Sb(0001)/Ba2OTe(001) junction; ML-r2SCAN+rVV10 (remark: this method failed a lab check); work of separation W_sep: 0.3 J m⁻²